Estimates for ideal, clean interfaces

ZrRu(100) [Pm-3m] on top of WC(10-10) [P-6m2]
functional: ML-predicted r2SCAN+rVV10
ideal work of separation: 5.2 J m-2

Al(100) [Fm-3m] on top of Ca3Ti2O7(100) [Cmc21]
functional: ML-predicted r2SCAN+rVV10
remark: this method failed a lab check: work of separation
ideal work of separation: 1.42 J m-2

Pa-3 CuS2(100) on C2/m SrBi2O4(100)
functional: ML-predicted r2SCAN+rVV10
remark: this method failed a lab check: work of separation
ideal work of separation: 0.34 J m-2

Ta5B6(010) [Cmmm] on top of NiTe2(0001) [P-3m1]
functional: ML-predicted r2SCAN+rVV10
ideal work of separation: 1.82 J m-2

SrGa4(103) [I4/mmm] on top of RuAl(110) [Pm-3m]
functional: ML-predicted r2SCAN+rVV10
ideal work of separation: 2.76 J m-2

Nb5Ge3(110) [I4/mcm] on top of Mo5Ge3(110) [I4/mcm]
functional: ML-predicted r2SCAN+rVV10
ideal work of separation: 4.69 J m-2

TaB2(10-11) [P6/mmm] on top of BaAg2(112) [Imma]
functional: ML-predicted r2SCAN+rVV10
ideal work of separation: 1.72 J m-2

Co(111) [Fm-3m] on top of AlInP2(001) [P-4m2] [zincblende (100)]
functional: ML-predicted r2SCAN+rVV10
remark: this method failed a lab check: work of separation
ideal work of separation: 1.81 J m-2

P21212 Pd7Se4(010) on P-3m1 Ag2BaS2(10-11)
functional: ML-predicted r2SCAN+rVV10
remark: this method failed a lab check: work of separation
ideal work of separation: 1.18 J m-2

Au(111) [Fm-3m] on top of Ca3VN3(100) [Cmcm]
functional: ML-predicted r2SCAN+rVV10
remark: this method failed a lab check: work of separation
ideal work of separation: 1.25 J m-2

CuAlTe2(001) [I-42d] on top of BaSnO3(110) [Pm-3m]
functional: ML-predicted r2SCAN+rVV10
ideal work of separation: 1.53 J m-2

DyH2(111) [Fm-3m] on top of TiIr3(111) [Pm-3m]
functional: ML-predicted r2SCAN+rVV10
ideal work of separation: 3.05 J m-2

interface between Na(110) and NaTaO3(001) (orthorhombic perovskite structure)
functional: ML-predicted r2SCAN+rVV10
remark: this method failed a lab check: a work of adhesion's change between two substrates
ideal work of separation: 0.78 J m-2

Pt(110) [Fm-3m] on top of WB(001) [I41/amd]
functional: ML-predicted r2SCAN+rVV10
ideal work of separation: 4.64 J m-2

Fm-3m Ca(110) on P21/c MoO2(010)
functional: ML-predicted r2SCAN+rVV10
ideal work of separation: 2.57 J m-2

Ta2N(11-2-1) [P-31m] on top of Ni(110) [Fm-3m]
functional: ML-predicted r2SCAN+rVV10
ideal work of separation: 4.19 J m-2

Pbcn Mo2C(010) on Fm-3m Au(110)
functional: ML-predicted r2SCAN+rVV10
ideal work of separation: 3.14 J m-2

AuZn(100) [Pm-3m] on top of GaAs(100) [F-43m]
functional: ML-predicted r2SCAN+rVV10
remark: this method failed a lab check: work of separation
ideal work of separation: 1.57 J m-2

P21/c MoO2(100) on P-3m1 Ba3MgNb2O9(0001)
functional: ML-predicted r2SCAN+rVV10
remark: this method failed a lab check: work of separation
ideal work of separation: 1.42 J m-2

MgO(100) [Fm-3m] on top of K2PdCl6(100) [Fm-3m]
functional: ML-predicted r2SCAN+rVV10
ideal work of separation: 0.27 J m-2

CuAl(001) [C2/m] on top of Cu2ZnGeTe4(001) [I-4]
functional: ML-predicted r2SCAN+rVV10
remark: this method failed a lab check: work of separation
ideal work of separation: 1.6 J m-2

Ti3AlC(100) [Pm-3m] on top of LaBi(100) [Fm-3m]
functional: ML-predicted r2SCAN+rVV10
ideal work of separation: 1.54 J m-2

Ga(010) on CoSi2(110) (fluorite structure)
functional: ML-predicted r2SCAN+rVV10
remark: this method has passed no lab check, and failed one on pairs that react
ideal work of separation: 2.42 J m-2

interface between Ni(001) and NaTaO3(001) (orthorhombic perovskite structure)
functional: ML-predicted r2SCAN+rVV10
remark: this method failed a lab check: a work of adhesion's change between two substrates
ideal work of separation: 1.37 J m-2